The numbers that follow are not calculations or measurements: all are machine-learned estimates of what the specified method would give. Some random noise has been added.

ML-estimated r2SCAN puts the work of separation for an interface holding 4.4e14 C atoms per square centimetre between Ce(001) and Ta$_2$C(01$\bar{1}$2) (remark: not checked against measurements) at 2.91 J m-2.
The interfacial work of separation (both surfaces relaxed, impurity retained by the one that binds it more strongly) that ML-estimated r²SCAN+rVV10 assigns to the Pt(001)-on-Pd-terminated PdCoO$_2$(0001) interface carrying an amount of N equivalent to 0.45 ML (remark: this method has passed no lab check, and failed one on pairs that react) is 3.5 J m-2.
What does ML-estimated r2SCAN give for the relaxed separation energy per unit area of the Os(0001)/BeO(11$\bar{2}$0) junction incorporating 11.1 atoms/nm² of H (remark: not checked against measurements)? about 0.2 J m-2.
The work of separation (relaxed, with the impurity staying on whichever surface gives the lower energy) for the Au(111)/WO$_3$(001) interface with 2.8 atoms of H per square nanometre (remark: not checked against measurements), according to ML-estimated r2SCAN, is 0.01 J m-2.
With the ML-estimated r²SCAN+rVV10 functional, the separation energy per unit area (after relaxation, impurity kept on the side that minimizes the energy) for Y(0001) bonded to Mo-terminated Mo$_2$B(001) with a sheet density of 1.2e15 S atoms per cm² in between (remark: this method has passed no lab check, and failed one on pairs that react) works out to 1.86 J m-2.
